Compound	Symmetry	Theory	Cohesive energy [eV/atom]
monoclinic Ti₄TaC₄ (titanium tantalum carbide)	C2/m, no. 12	ML-DFT-r2SCAN	7.34
orthorhombic UNi₅GePd	Pnma, no. 62	ML-DFT-r2SCAN	4.91
orthorhombic Zr₁₈Nb₂GeAu₃C₁₂	Pca2₁, no. 29	ML-DFT-r2SCAN	7.01
trigonal intermetallic CsCu₁₄Ag₃	P3̄m1, no. 164	ML-DFT-r2SCAN	3.39
tetragonal PbSnO₄ (lead tin oxide)	P4₁22, no. 91	ML-DFT-r2SCAN	4.20
orthorhombic Sc₂In₁₀Ga₉B₃O₃₆	Fmmm, no. 69	ML-DFT-r2SCAN	5.11
orthorhombic CsZnCl₃ (cesium zinc chloride)	Cmcm, no. 63	ML-DFT-r2SCAN	3.03
monoclinic intermetallic Sr₅Hg₂Ga₅	C2/m, no. 12	ML-DFT-r2SCAN	2.49
monoclinic Bi₁₁AsF₃₆	C2, no. 5	ML-DFT-r2SCAN	3.78
orthorhombic intermetallic Th₃Mn₆Mo₁₂Os₅	Cmmm, no. 65	ML-DFT-r2SCAN	5.73
tetragonal Ti₄VMnSbAl	P4/mmm, no. 123	ML-DFT-r2SCAN	4.44
orthorhombic Pd₂O(SeO₄)	P222, no. 16	ML-r²SCAN+rVV10	3.80
orthorhombic RbLi₅As₂ (rubidium lithium arsenide)	Immm, no. 71	ML-r²SCAN+rVV10	2.50
Ag3RuCl2F6	C2/m	ML-DFT-r2SCAN	3.33
cubic Ca₆VO₈ (calcium vanadium oxide)	Fm3̄m, no. 225	ML-DFT-r2SCAN	5.75
tetragonal intermetallic SrHfNi₂	P4/mmm, no. 123	ML-DFT-r2SCAN	4.56